ML-HSE06 on a learned potential's paths gives Mg_{i} diffusion in magnesium cadmium sulfide (MgCdS2) (R3m, no. 160) (ion charge: 2, path: the easiest) a migration barrier Em of 0.97 eV.